Machine-learning estimates, not calculations

Ti at a site normally held by Al directly beside substitutional Sr on the Al site in wurtzite AlN was studied in ML-predicted HSE06, where its binding energy of the pair in charge state -2 equals -0.35 eV.
Within surrogate HSE06, the N_Si-V_Si pair [-2] in 3C-SiC is found to have a long-range migration barrier of 4.4 eV.
Within estimated HSE06, Cu on Ga's site next to Hf on Ga's site in wurtzite GaN is found to have a binding energy at E_F = the conduction band's bottom of 1.08 eV.
A vacancy on the Si sublattice as a nearest neighbour of Y substituting for Hf in hafnon, HfSiO4 was studied in estimated HSE06, where its complex binding energy, Y_Hf(-1) + v_Si(-4) → Y_Hf–v_Si(-5) equals -1.14 eV.